Surrogate-model predictions

crystal  symmetry  system  theory  remark  result
monoclinic ZrO2  -  nearest-neighbour configuration of a single Mn atom replacing Zr and interstitial Na  ML-HSE06  shallow levels aren't counted  E(-1/-2) − E_VBM 5 eV
monoclinic HfO2  P21/c  La on the Hf sublattice adjacent to substitutional Ba on the Hf site  ML-estimated HSE06  shallow levels aren't counted  position of the 0/-1 level above the VBM 0.93 eV